Machine-learning estimates, not calculations

I4/mmm In(110) on Fm-3m NaCl(100) was studied in ML-estimated r2SCAN+rVV10 (remark: this method failed a lab check: work of separation), where its work per unit area to separate the interface into two free surfaces equals 0.24 J m-2.
Within ML-estimated r2SCAN+rVV10, Ti (0001)/VN (001) (remark: this method has passed no lab check, and failed one on pairs that react) is found to have a reversible work per unit area to separate the interface into two free surfaces of 3.91 J m-2.
GeS (100) (Pnma) on top of LiI (111) (Fm-3m) was studied in ML-estimated r2SCAN+rVV10, where its work per unit area to separate the interface into two free surfaces equals 0.36 J m-2.
MoSi₂ (001) (I4/mmm) on top of Fe₃Al₂Si₄ (021) (Cmcm) was studied in ML-estimated r2SCAN+rVV10, where its work per unit area to separate the interface into two free surfaces equals 3.12 J m-2.
PtGe₂ (101) (Pnnm) on top of V₆Si₅ (110) (Ibam) was studied in ML-estimated r2SCAN+rVV10, where its work per unit area to separate the interface into two free surfaces equals 2.7 J m-2.
Within ML-estimated r2SCAN+rVV10, Mo (110)/B-terminated Mo₂B (001) (remark: this method has passed no lab check, and failed one on pairs that react) is found to have a reversible work per unit area to separate the interface into two free surfaces of 5.39 J m-2.
Within ML-estimated r2SCAN+rVV10, Zr₂Se (100) (Pnnm) on top of Na₂S₅ (011) (Pnma) (remark: this method failed a lab check: work of separation) is found to have a work per unit area to separate the interface into two free surfaces of 1.96 J m-2.
I4/mcm Zr2Ni(110) on P63/mcm Sc5Ge3(0001) was studied in ML-estimated r2SCAN+rVV10, where its work per unit area to separate the interface into two free surfaces equals 2.72 J m-2.
Within ML-estimated r2SCAN+rVV10, Au (111) (Fm-3m) on top of MgBe₂N₂ (10-11) (P-3m1) (remark: this method failed a lab check: work of separation) is found to have a work per unit area to separate the interface into two free surfaces of 0.86 J m-2.
Within ML-estimated r2SCAN+rVV10, Pd (111)/RuSi (110) (remark: this method has passed no lab check, and failed one on pairs that react) is found to have a reversible work per unit area to separate the interface into two free surfaces of 4.1 J m-2.
Within ML-estimated r2SCAN+rVV10, NbGa₃ (101) (I4/mmm) on top of NaHF₂ (11-20) (R-3m) (remark: this method failed a lab check: work of separation) is found to have a work per unit area to separate the interface into two free surfaces of 0.63 J m-2.
Within ML-estimated r2SCAN+rVV10, NbRu (101) (P4/mmm) on top of Hf₃Te₂ (001) (I4/mmm) is found to have a work per unit area to separate the interface into two free surfaces of 1.46 J m-2.
Ta₄AlC₃ (0001) (P6₃/mmc) on top of NdZn (110) (Pm-3m) was studied in ML-estimated r2SCAN+rVV10, where its work per unit area to separate the interface into two free surfaces equals 3.21 J m-2.
P4/mmm TiAlN2(001) [rock salt (100)] on P42/mnm MgH2(100) was studied in ML-estimated r2SCAN+rVV10 (remark: this method failed a lab check: work of separation), where its work per unit area to separate the interface into two free surfaces equals 2.03 J m-2.
Within ML-estimated r2SCAN+rVV10, BaI₂ (001) (Pnma) on top of Cu₂O (111) (Pn-3m) is found to have a work per unit area to separate the interface into two free surfaces of 0.89 J m-2.
AgGaTe₂ (103) (I-42d) on top of CuScO₂ (10-10) (P6₃/mmc) was studied in ML-estimated r2SCAN+rVV10, where its work per unit area to separate the interface into two free surfaces equals 0.64 J m-2.
Within ML-estimated r2SCAN+rVV10, Al (001)/YOF (0001) (remark: this method failed a lab check: a work of adhesion's change between two substrates) is found to have a reversible work per unit area to separate the interface into two free surfaces of 0.28 J m-2.
RuO₂ (110) (P4₂/mnm) on top of NiSi (011) (Pnma) was studied in ML-estimated r2SCAN+rVV10, where its work per unit area to separate the interface into two free surfaces equals 2.51 J m-2.
Cmcm ZrSi(111) on Pnnm FeP2(010) was studied in ML-estimated r2SCAN+rVV10 (remark: this method failed a lab check: work of separation), where its work per unit area to separate the interface into two free surfaces equals 2.79 J m-2.
Fe(110) on Ti5Si3(10−10) (Mn5Si3 structure) was studied in ML-estimated r2SCAN+rVV10 (remark: this method has passed no lab check, and failed one on pairs that react), where its reversible work per unit area to separate the interface into two free surfaces equals 4.52 J m-2.
Fm-3m Fe3Al(110) on Ia-3 Mg3P2(110) was studied in ML-estimated r2SCAN+rVV10 (remark: this method failed a lab check: work of separation), where its work per unit area to separate the interface into two free surfaces equals 2 J m-2.
Fm-3m Ni(111) on Fm-3m SnF3(100) was studied in ML-estimated r2SCAN+rVV10 (remark: this method failed a lab check: work of separation), where its work per unit area to separate the interface into two free surfaces equals 0.5 J m-2.
Within ML-estimated r2SCAN+rVV10, Ti₄O₅ (101) (I4/m) on top of AgScSe₂ (10-10) (P-3m1) (remark: this method failed a lab check: work of separation) is found to have a work per unit area to separate the interface into two free surfaces of 2.16 J m-2.
Ag (100) (Fm-3m) on top of Ac (111) (Fm-3m) was studied in ML-estimated r2SCAN+rVV10, where its work per unit area to separate the interface into two free surfaces equals 2.01 J m-2.